Estimated by a model fitted to DFT

NbPd3(001) deposited on KSmS2(10-11)
functional: surrogate r²SCAN+rVV10
remark: this method failed a lab check: work of separation
ideal work of separation (W_sep): 1.26 J m⁻²

hexagonal NbN(10-10) deposited on TiSi2(010) (Fddd)
functional: surrogate r²SCAN+rVV10
ideal work of separation (W_sep): 2.28 J m⁻²

F-43m NbRuSb(100) on P3121 Te(10-10)
functional: surrogate r²SCAN+rVV10
ideal work of separation (W_sep): 1.87 J m⁻²

TlI(001) deposited on CuNbO3(110)
functional: surrogate r²SCAN+rVV10
ideal work of separation (W_sep): 0.58 J m⁻²

Be(0001) deposited on V2C(111)
functional: surrogate r²SCAN+rVV10
ideal work of separation (W_sep): 3.78 J m⁻²

rhombohedral Al2O3(0001) deposited on CuAlS2(101)
functional: surrogate r²SCAN+rVV10
ideal work of separation (W_sep): 0.64 J m⁻²

R-3m Sb(01-15) on Fd-3m YNi2(111)
functional: surrogate r²SCAN+rVV10
ideal work of separation (W_sep): 2.63 J m⁻²

PbS(110) deposited on Ba4Ta2O9(0001)
functional: surrogate r²SCAN+rVV10
ideal work of separation (W_sep): 0.74 J m⁻²

Ti2N(110) deposited on YSF(0001)
functional: surrogate r²SCAN+rVV10
remark: this method failed a lab check: work of separation
ideal work of separation (W_sep): 1.64 J m⁻²

YRh2(111) deposited on Ra(110)
functional: surrogate r²SCAN+rVV10
ideal work of separation (W_sep): 1.7 J m⁻²

RuAl(110) deposited on c-BN(110)
functional: surrogate r²SCAN+rVV10
remark: this method failed a lab check: work of separation
ideal work of separation (W_sep): 2.36 J m⁻²

Cmcm SrSn(001) on Fm-3m LaTe(100)
functional: surrogate r²SCAN+rVV10
ideal work of separation (W_sep): 0.9 J m⁻²

Cu(110) deposited on ZrNi3(10-10)
functional: surrogate r²SCAN+rVV10
ideal work of separation (W_sep): 3.72 J m⁻²

Pd2B(010) deposited on Cr2AlC(10-10)
functional: surrogate r²SCAN+rVV10
ideal work of separation (W_sep): 2.39 J m⁻²

Ta2GaC(0001) deposited on CaO2H2(0001)
functional: surrogate r²SCAN+rVV10
remark: this method failed a lab check: work of separation
ideal work of separation (W_sep): 0.55 J m⁻²

Pmmn TaNi3(010) on F-43m SiC(110)
functional: surrogate r²SCAN+rVV10
remark: this method failed a lab check: work of separation
ideal work of separation (W_sep): 4.2 J m⁻²